Formula	Theory	Remark	Young's modulus [GPa]
(Nb2O5)0.277(La2O3)0.262(TiO2)0.462 glass	ML-r2SCAN+rVV10	a learned potential made the glass	87
(SiO2)0.426(CaO)0.391(Al2O3)0.183 glass	ML-r2SCAN+rVV10	a learned potential made the glass	81